Estimated by a model fitted to DFT

| formula | method | remark | W_sep [J/m²] |
|---|---|---|---|
| CdS(10-10) [P63mc] covered by Tm(0001) [P63/mmc] | ML-estimated r2SCAN+rVV10 | this method failed a lab check: work of separation | 2.18 |
| FeCo(110) [Pm-3m] covered by Tc(10-11) [P63/mmc] | ML-estimated r2SCAN+rVV10 | - | 5.07 |
| CdS(11-20) [P63mc] covered by Ir(111) [Fm-3m] | ML-estimated r2SCAN+rVV10 | this method failed a lab check: work of separation | 1.73 |
| Pm-3m PrCd(111) on Fm-3m Co2MnSi(110) | ML-estimated r2SCAN+rVV10 | - | 2.84 |
| MgGeP2(110) [I-42d] covered by Pd3Te2(010) [Cmcm] | ML-estimated r2SCAN+rVV10 | this method failed a lab check: work of separation | 1.15 |
| CaI2(0001) [P-3m1] covered by ThO2(110) [Fm-3m] | ML-estimated r2SCAN+rVV10 | - | 0.35 |
| Pm-3m ScPd3(111) on R-3 MgTiO3(01-12) | ML-estimated r2SCAN+rVV10 | this method failed a lab check: work of separation | 1.76 |
| Mg(0001) on a scheelite-structured LiYF4(101) substrate | ML-estimated r2SCAN+rVV10 | this method failed a lab check: a work of adhesion's change between two substrates | 0.37 |
| W(111) [Im-3m] covered by Fe4N(100) [Pm-3m] | ML-estimated r2SCAN+rVV10 | - | 5.64 |
| AgScSe2(10-10) [P-3m1] covered by BiOCl(001) [P4/nmm] | ML-estimated r2SCAN+rVV10 | - | 0.35 |
| R3m BaTiO3(11-20) on R-3m LaSb5O12(10-14) | ML-estimated r2SCAN+rVV10 | - | 1.3 |
| Ag3Sn(001) [Pmmn] covered by LaTe(100) [Fm-3m] | ML-estimated r2SCAN+rVV10 | - | 1.23 |
| LiZnN(110) [F-43m] covered by SrAs(10-10) [P-62m] | ML-estimated r2SCAN+rVV10 | - | 1.22 |
| Co(0001) on NaTaO3(010) (orthorhombic perovskite structure) | ML-estimated r2SCAN+rVV10 | this method failed a lab check: a work of adhesion's change between two substrates | 0.55 |
| Na2Te(110) [Fm-3m] covered by In(101) [I4/mmm] | ML-estimated r2SCAN+rVV10 | this method failed a lab check: work of separation | 0.45 |
| Cmc21 WP2(021) on Fm-3m TiN(100) | ML-estimated r2SCAN+rVV10 | - | 1.68 |
| ThNi2(10-10) [P6/mmm] covered by HfIr3(111) [Pm-3m] | ML-estimated r2SCAN+rVV10 | - | 4.26 |
| Ba4Ta2O9(10-10) [P63/m] covered by Ni3Si(110) [Pm-3m] | ML-estimated r2SCAN+rVV10 | this method failed a lab check: work of separation | 0.84 |
| CuAl(11-2) [C2/m] covered by VTc(110) [Pm-3m] | ML-estimated r2SCAN+rVV10 | - | 4.04 |
| SrTe(100) [Fm-3m] covered by NbB2(10-11) [P6/mmm] | ML-estimated r2SCAN+rVV10 | this method failed a lab check: work of separation | 0.83 |
| Ba(110) on a wurtzite-structured BeO(11−20) substrate | ML-estimated r2SCAN+rVV10 | this method failed a lab check: a work of adhesion's change between two substrates | 0.53 |
| InSe(0001) [P-6m2] covered by AuZn(110) [Pm-3m] | ML-estimated r2SCAN+rVV10 | this method failed a lab check: work of separation | 0.41 |
| Nb6C5(11-1) [C2/m] covered by WTe2(001) [Pmn21] | ML-estimated r2SCAN+rVV10 | - | 1.4 |
| Ni3N(11-21) [P6322] covered by Al(100) [Fm-3m] | ML-estimated r2SCAN+rVV10 | - | 3.7 |